These calculated values have been blurred a little, so none is exact

Crystal; Space group; System; Method; Remark; Result
α-quartz SiO2; -; S on O's site next to interstitial Cu; approximate HSE06; the host may rearrange around S_O–Cu_i(-1); transition level above valence band (+1/-1) 5.68 eV
monoclinic HfO2; P21/c; nearest-neighbour configuration of Sr at a site normally held by Hf and the Y_Hf substitutional defect; approximate HSE06; -; binding energy (positive if they attract) (Sr_Hf(-2) + Y_Hf(-1) → Sr_Hf–Y_Hf(-3)) -0.53 eV
GaN; P63mc; migration of interstitial P, wurtzite, charge +3; approximate r2SCAN; -; long-range migration barrier (within the (0 0 1) plane) 0.75 eV
4H-SiC; P63mc; vanadium (V, which isn't a vacancy) on Si's site next to interstitial H; approximate HSE06 hybrid DFT; -; Eb (> 0 is attractive) for vanadium_Si× + H_i• ⇌ (vanadium_Si–H_i)• 0.72 eV